Surrogate-model predictions

{"compound": "Pm-3m LaMg(110) on P4/mmm MnPt(110)", "method": "ML-predicted r2SCAN+rVV10", "work of separation W_sep [J m-2]": 2.96}
{"compound": "palmierite-type Ba3V2O8(01-12) grown on tetragonal BaTiO3(110)", "method": "ML-predicted r2SCAN+rVV10", "work of separation W_sep [J m-2]": 1.12}
{"compound": "Pm-3m Ti3InN(100) on P63mc InN(10-10)", "method": "ML-predicted r2SCAN+rVV10", "remark": "this method failed a lab check: work of separation", "work of separation W_sep [J m-2]": 2.75}
{"compound": "cubic ScAs(100) grown on orthorhombic KNbO3(100)", "method": "ML-predicted r2SCAN+rVV10", "remark": "this method failed a lab check: work of separation", "work of separation W_sep [J m-2]": 0.52}
{"compound": "cubic Ge(111) grown on cubic Rb2TeCl6(111)", "method": "ML-predicted r2SCAN+rVV10", "work of separation W_sep [J m-2]": 0.4}
{"compound": "W(110) on YB6(111) (calcium hexaboride structure)", "method": "ML-predicted r2SCAN+rVV10", "remark": "this method has passed no lab check, and failed one on pairs that react", "work of separation W_sep [J m-2]": 3.77}
{"compound": "tetragonal TaO2(100) grown on spinel Mg2GeO4(111)", "method": "ML-predicted r2SCAN+rVV10", "remark": "this method failed a lab check: work of separation", "work of separation W_sep [J m-2]": 3.43}
{"compound": "tetragonal Hf2Si(211) grown on hexagonal Zn(0001)", "method": "ML-predicted r2SCAN+rVV10", "work of separation W_sep [J m-2]": 2.55}